{"formula": "triclinic BeSi₂Sb₂", "sg": "No. 1", "case": "(010) facet", "xc": "ML-r²SCAN+rVV10", "ionisation energy [eV]": 4.76}
{"formula": "tetragonal ZnLi₂F₄", "sg": "No. 91", "case": "(001) facet", "xc": "ML-r²SCAN+rVV10", "ionisation energy [eV]": 7.63}
{"formula": "monoclinic SnMnCu₂N₄", "sg": "No. 10", "case": "(11-1) facet", "xc": "ML-r²SCAN+U", "ionisation energy [eV]": 4.95}
{"formula": "tetragonal CdCu₂SiSe₄", "sg": "No. 121", "case": "(102) facet", "xc": "ML-DFT-r2SCAN", "ionisation energy [eV]": 5.17}